Surrogate-model predictions

MgB2(10-11)/FeSi(110)
functional: ML-r2SCAN+rVV10
remark: this method failed a lab check: work of separation
work of separation (WoS): 2.63 J/m²

Ag2O3(110)/TiO2(110) [P42/mnm]
functional: ML-r2SCAN+rVV10
work of separation (WoS): 1.24 J/m²

Al(110)/PtSb(10-11)
functional: ML-r2SCAN+rVV10
work of separation (WoS): 3.03 J/m²

TbZn(111)/cubic CdS(111)B
functional: ML-r2SCAN+rVV10
remark: this method failed a lab check: work of separation
work of separation (WoS): 2.89 J/m²

YPt3(100)/NbB(010)
functional: ML-r2SCAN+rVV10
work of separation (WoS): 5.32 J/m²

TmIn3(100)/TiSb2(101)
functional: ML-r2SCAN+rVV10
work of separation (WoS): 1.69 J/m²

SrNbO3(010)/Co2FeSi(110)
functional: ML-r2SCAN+rVV10
work of separation (WoS): 2.6 J/m²

Im-3m Mo(100) on P-6m2 WN(10-10)
functional: ML-r2SCAN+rVV10
work of separation (WoS): 3.74 J/m²

WB(112)–Pb(001) interface
functional: ML-r2SCAN+rVV10
remark: this method has passed no lab check, and failed one on pairs that react
interfacial cleavage energy: 1.56 J/m²

HfH2(112)/Ti3AlN(110)
functional: ML-r2SCAN+rVV10
work of separation (WoS): 3.27 J/m²

Be(0001)/Mg(10-11)
functional: ML-r2SCAN+rVV10
work of separation (WoS): 1.97 J/m²

K(111)/AlP(111)A
functional: ML-r2SCAN+rVV10
remark: this method failed a lab check: work of separation
work of separation (WoS): 0.82 J/m²